ML-r2SCAN gives Zr7Cd56Si (space group Fm-3m) an avg. Im ε_inter for λ from 800 to 2500 nm of 55.6. ML-r2SCAN predicts that BiPtPd2 (space group #216) has an avg. Im ε_inter for λ from 800 to 2500 nm of 29.9. ML-r2SCAN predicts that Ni5MgY6 (space group #221) has an avg. Im ε_inter for λ from 800 to 2500 nm of 22.7. ML-r2SCAN predicts that AlRu3 (space group #166) has an avg. Im ε_inter for λ from 800 to 2500 nm of 59.0. ML-r2SCAN gives ZrHf2C2 (space group #166) an avg. Im ε_inter for λ from 800 to 2500 nm of 22.1. ML-r2SCAN gives RuTiSb2 (space group #129) an avg. Im ε_inter for λ from 800 to 2500 nm of 44.1. ML-r2SCAN gives GaIrNi2 (space group #123) an avg. Im ε_inter for λ from 800 to 2500 nm of 43.9. ML-r2SCAN predicts that AgPtIrMn (space group #119) has an avg. Im ε_inter for λ from 800 to 2500 nm of 56.1.